Properties predicted by machine learning for materials that may not exist:

We ran ML-DFT-r2SCAN on the dinickel phosphide/β-Ga2O3(001) contact and found that its interface energy per unit area is 1.4 J/m².

We ran ML-DFT-r2SCAN on the Ti3Sb/AlGaN2(10-10) contact and found that its interface energy per unit area is -0.5 J/m².

When the Hf5Ge3/zinc telluride (110) contact is calculated with ML-DFT-r2SCAN, the interface energy per unit area is 0.8 J/m².

When Fe on InAs(110) is calculated with ML-DFT-r2SCAN, the interface energy per unit area is 3.2 J/m².

When the Pt2Ga3/AlGaAs2(110) contact is calculated with ML-DFT-r2SCAN, the interface energy per unit area is 0.8 J/m².

We ran ML-DFT-r2SCAN on the PdBi2/beryllium telluride (001) contact and found that its interface energy per unit area is 0.6 J/m².

We ran ML-DFT-r2SCAN on the Sc5Si3/Ga2AsP(001) contact and found that its interface energy per unit area is -0.5 J/m².

We ran ML-DFT-r2SCAN on the TiPt8/β-Ga2O3(-201) contact and found that its interface energy per unit area is 1.2 J/m².

We ran ML-DFT-r2SCAN on the nitinol/N-terminated diamond(001) contact and found that its interface energy per unit area is 1.3 J/m².

We ran ML-DFT-r2SCAN on the PtSn4/AlGaN2(000-1) contact and found that its interface energy per unit area is 1.8 J/m².

When the ZrCr2/Cd2SeTe(110) contact is calculated with ML-DFT-r2SCAN, the interface energy per unit area is 0.3 J/m².

When the Gd3Si5/aluminum nitride (000-1) contact is calculated with ML-DFT-r2SCAN, the interface energy per unit area is 1.4 J/m².

When the Sc3CoC4/silicon(001) contact, with interfacial B is calculated with ML-DFT-r2SCAN, the interface energy per unit area is 0.4 J/m².

When the VNi2Ga/InAlP2(001) contact is calculated with ML-DFT-r2SCAN, the interface energy per unit area is 0.2 J/m².

We ran ML-DFT-r2SCAN on the niobium monoboride/InAlP2(110) contact and found that its interface energy per unit area is 1.4 J/m².

We ran ML-DFT-r2SCAN on the Ta3B4/α-Ga2O3(0001) contact and found that its interface energy per unit area is 0.2 J/m².